ML-r2SCAN meta-GGA predicts that a-Hf0.92Y0.04Si0.04O1.98 (remark: a learned potential made the glass) has a static dielectric constant of 18.5.
ML-r2SCAN meta-GGA predicts that a-Hf0.61Si0.32Al0.07O1.96 (remark: a learned potential made the glass) has a static dielectric constant of 11.9.
ML-r2SCAN meta-GGA predicts that a-Al0.59La0.3Zn0.11O1.45 (remark: a learned potential made the glass) has a static dielectric constant of 14.1.
ML-r2SCAN meta-GGA gives a-C-Si (39 at.% Si, balance C, ρ = 3.016 g/cm³) (remark: a learned potential made the glass) a static dielectric constant of 14.1.
ML-r2SCAN meta-GGA predicts that amorphous zirconium strontium scandium oxynitride (Zr0.61Sr0.26Sc0.13O0.545N0.753) (remark: a learned potential made the glass) has a static dielectric constant of 22.6.
ML-r2SCAN meta-GGA gives amorphous hafnium boron oxynitride (Hf0.6B0.4O1.543N0.171) (remark: a learned potential made the glass) a static dielectric constant of 13.6.
ML-r2SCAN meta-GGA gives amorphous aluminum silicon boron oxynitride (Al0.42Si0.36B0.22O0.64N0.693) (remark: a learned potential made the glass) a static dielectric constant of 7.6.
ML-r2SCAN meta-GGA predicts that amorphous Si92Ba8 oxide (remark: a learned potential made the glass) has a static dielectric constant of 4.84.
ML-r2SCAN meta-GGA gives a-Al0.66Na0.19Ti0.15O1.38 (remark: a learned potential made the glass) a static dielectric constant of 9.6.
ML-r2SCAN meta-GGA gives a-In0.53Y0.33Ge0.08Si0.06O1.57 (remark: a learned potential made the glass) a static dielectric constant of 15.8.
ML-r2SCAN meta-GGA gives amorphous K45La33In13Nb9 oxide (remark: a learned potential made the glass) a static dielectric constant of 16.1.
ML-r2SCAN meta-GGA predicts that amorphous Ge19Sb21S60 (remark: a learned potential made the glass) has a static dielectric constant of 12.6.
ML-r2SCAN meta-GGA predicts that a-S0.48Se0.33Sb0.19 (remark: a learned potential made the glass) has a static dielectric constant of 12.4.
ML-r2SCAN meta-GGA predicts that a-Se0.93As0.07 (remark: a learned potential made the glass) has a static dielectric constant of 8.5.
ML-r2SCAN meta-GGA gives amorphous Mg62Al38 oxynitride with 14% N (remark: a learned potential made the glass) a static dielectric constant of 9.7.
ML-r2SCAN meta-GGA predicts that amorphous La59Al35Zr6 oxide (remark: a learned potential made the glass) has a static dielectric constant of 20.0.
ML-r2SCAN meta-GGA gives amorphous hafnium aluminum zirconium silicon oxynitride (Hf0.5Al0.23Zr0.17Si0.1O0.865N0.68) (remark: a learned potential made the glass) a static dielectric constant of 19.8.
ML-r2SCAN meta-GGA gives a-Si0.4Pb0.27In0.21Se0.12 (remark: a learned potential made the glass) a static dielectric constant of 24.4.
ML-r2SCAN meta-GGA predicts that a-La0.52Hf0.34Al0.14O1.67 (remark: a learned potential made the glass) has a static dielectric constant of 21.2.
ML-r2SCAN meta-GGA gives a-Sb0.46Se0.3In0.24 (remark: a learned potential made the glass) a static dielectric constant of 37.0.
ML-r2SCAN meta-GGA gives amorphous Ti52Ge45Hf3 oxide (remark: a learned potential made the glass) a static dielectric constant of 14.1.
ML-r2SCAN meta-GGA predicts that amorphous Zn59Sn27Bi14 oxide (remark: a learned potential made the glass) has a static dielectric constant of 16.3.
ML-r2SCAN meta-GGA gives glassy WO3-HfO2-TiO2 (33 mol% HfO2 and 7 mol% TiO2, balance WO3) (remark: a learned potential made the glass) a static dielectric constant of 11.7.
ML-r2SCAN meta-GGA predicts that a-Si0.5Mg0.26Ge0.24O1.74 (remark: a learned potential made the glass) has a static dielectric constant of 6.07.
ML-r2SCAN meta-GGA predicts that a-Si0.87Hf0.07Zr0.06Ox (remark: a learned potential made the glass) has a static dielectric constant of 4.70.
ML-r2SCAN meta-GGA predicts that a-Ge0.59B0.29Ta0.12O1.91 (remark: a learned potential made the glass) has a static dielectric constant of 6.19.
ML-r2SCAN meta-GGA gives amorphous In46Ga43Ba11 oxide (remark: a learned potential made the glass) a static dielectric constant of 13.8.
ML-r2SCAN meta-GGA predicts that amorphous Y oxynitride with 50% N (remark: a learned potential made the glass) has a static dielectric constant of 20.8.
ML-r2SCAN meta-GGA gives glassy La2O3-GeO2-CaO (28.1 mol% GeO2 and 23.7 mol% CaO, balance La2O3) (remark: a learned potential made the glass) a static dielectric constant of 20.6.
ML-r2SCAN meta-GGA predicts that a-Si0.81Zr0.11P0.08O2.04 (remark: a learned potential made the glass) has a static dielectric constant of 4.62.
ML-r2SCAN meta-GGA predicts that a-Ti0.57Al0.39Sr0.04O1.76 (remark: a learned potential made the glass) has a static dielectric constant of 19.0.
ML-r2SCAN meta-GGA predicts that amorphous Bi62Al38 oxide (remark: a learned potential made the glass) has a static dielectric constant of 19.0.